Surrogate-model predictions

surrogate HSE06 gives a complex of Sn at a substitutional site and the vanadium interstitial in diamond cubic silicon (remark: shallow levels aren't counted) a (0/+) charge transition level above the VBM of 1.02 eV.
ML-predicted HSE06 gives Ca substituting for Al and substitutional Hf on the Al site side by side in α-Al2O3 an association energy for Ca_Al(-1) + Hf_Al(0) → Ca_Al–Hf_Al(-1) of 0.3 eV.
estimated HSE06 predicts that a single Cu interstitial in the first coordination shell of Cu at an interstitial site in monoclinic HfO2 [P21/c] (remark: shallow levels aren't counted) has a transition level above valence band (0/-2) of 5.13 eV.
ML-predicted HSE06 predicts that S in place of one C atom beside Pd substituting for C in 3C-SiC (remark: shallow levels aren't counted) has a transition level above valence band (+3/+2) of 0.34 eV.